These calculated values have been blurred a little, so none is exact

Compound; Symmetry; Case; Method; E_b (> 0 is attractive) for Hf_Zr× + Ti_Zr′′ → (Hf_Zr-Ti_Zr)′′ [eV]
monoclinic ZrO₂; P2₁/c; Ti replacing Zr adjacent to Hf replacing Zr; approximate HSE06; 0.02